These calculated values have been blurred a little, so none is exact

Task: estimate the approximate HSE06 result for S on the O site beside an In_Hf substitution in m-HfO2 (remark: In_Hf–S_O(+7) may not be converged; In_Hf–S_O(+5) can rearrange into a lower defect; In_Hf–S_O(+5) may not be converged; a level of In_Hf–S_O may be missing).
Answer: E_C − ε(+7/+5) 5.34 eV

Q: What does approximate HSE06 give for the Al_Si-Cl_C complex in 4H-SiC?
A: The 0/-1 level relative to the VBM is 2.94 eV.

Q: What does approximate HSE06 give for fluorine replacing an oxygen atom paired with lanthanum substituting for aluminum in α-Al2O3 (remark: some electrons of F_O–La_Al(-2) may be the host's own)?
A: The complex binding energy, F_O(-1) + La_Al(0) + e⁻ → F_O–La_Al(-2) is 1.76 eV.

Q: What does approximate HSE06 give for Zr on the Al site paired with Zr substituting for Al in w-AlN?
A: The binding energy (positive if they attract) (between neutral defects) is 1.03 eV.

Task: estimate the approximate HSE06 result for Mg substituting for Si adjacent to one P atom in place of a host Si atom in α-quartz SiO2.
Answer: binding energy (positive if they attract) (Mg_Si(-1) + P_Si(+1) → Mg_Si–P_Si(0)) 1.99 eV

Q: What does approximate HSE06 give for an extra H atom between lattice sites adjacent to an interstitial O atom in bixbyite Y2O3?
A: The binding energy (positive if they attract) (H_i(-1) + O_i(-2) → H_i–O_i(-3)) is 0.02 eV.

Q: What does approximate HSE06 give for Be substituting for Ga directly beside the Be-on-Ga substitution in hexagonal GaN?
A: The -1/-2 ionization level above the VBM is 1.23 eV.

Q: What does approximate HSE06 give for Sr replacing a Zr atom next to a F interstitial in monoclinic ZrO2 (P21/c) (remark: Sr_Zr–F_i(0) can rearrange into a lower defect; the host may rearrange around Sr_Zr–F_i(0); Sr_Zr–F_i can rearrange into a lower defect; the host may rearrange around Sr_Zr(+2); F_i(+1) can rearrange into a lower defect; F_i can rearrange into a lower defect)?
A: The binding energy (positive if they attract) (Fermi level at the host's own trapped hole's level) is 1.17 eV.

Task: estimate the approximate HSE06 result for the In_Ge substitutional defect next to substitutional B on the Ge site in diamond-cubic Ge.
Answer: binding energy (positive if they attract) (between neutral defects) -0.12 eV

Task: estimate the approximate HSE06 result for Al on Si's site in orthorhombic Si2N2O.
Answer: (0/-1) level measured from the valence band maximum 1.19 eV

Task: estimate the approximate HSE06 result for the F-on-Te substitution with an empty Cd lattice site as its nearest neighbour in zinc-blende CdTe.
Answer: binding energy (attraction positive) for F_Te(+1) + v_Cd(0) → F_Te–v_Cd(+1) 0.71 eV

Task: estimate the approximate HSE06 result for La on Hf's site next to Ta on Hf's site in HfZrO4 (Pc) (an ordered alloy).
Answer: transition level above valence band (-1/-2) 5.17 eV